Ag3Th2Ca3Ge5N5 [I4/m] was studied in ML-r²SCAN, where its longitudinal sound speed equals 4.79 km/s.